Gd2TeO6 (No. 50) was studied in ML-r²SCAN, where its predicted VBM–CBM gap equals 3.77 eV.
Within ML-r²SCAN, In3PtCa3Si2 (No. 189) is found to have a predicted VBM–CBM gap of 0.00 eV.
Within ML-r2SCAN+rVV10, SnY4PoSe2 (No. 10) is found to have a predicted VBM–CBM gap of 0.00 eV.
CuPd6Se2 (No. 69) was studied in ML-r²SCAN, where its predicted VBM–CBM gap equals 0.00 eV.
Within ML-GGA-PBEsol, ZnFe5Si4 (No. 123) is found to have a predicted VBM–CBM gap of 0.00 eV.
Within ML-r²SCAN, Sn2Sc2K2O (No. 139) is found to have a predicted VBM–CBM gap of 0.00 eV.
Pt2RhSc (No. 123) was studied in ML-r²SCAN, where its predicted VBM–CBM gap equals 0.00 eV.
Ag9Ga8K2As12 (No. 36) was studied in ML-r2SCAN+rVV10, where its predicted VBM–CBM gap equals 0.00 eV.
Within ML-r²SCAN, MnTaC (No. 189) is found to have a predicted VBM–CBM gap of 0.00 eV.
Within ML-r²SCAN, NASICON NaSn2P3O12 (No. 167) is found to have a predicted VBM–CBM gap of 4.14 eV.
Within ML-r2SCAN+U+rVV10, NbGa2O4 (No. 91) is found to have a predicted VBM–CBM gap of 0.91 eV.
NbO(PO4) (Pna21) was studied in ML-r2SCAN+U+rVV10, where its predicted VBM–CBM gap equals 3.33 eV.